Machine-learning estimates, not calculations

Calculations on cubic LaNi2(100) deposited on orthorhombic SrCO3(101) with surrogate r2SCAN+rVV10 (remark: this method failed a lab check: work of separation) yield a work of separation of 1.15 J/m².
With surrogate r2SCAN+rVV10, we obtain for orthorhombic Ru5Si3(110) deposited on hexagonal WC(10-11) a work of separation of 5.07 J/m².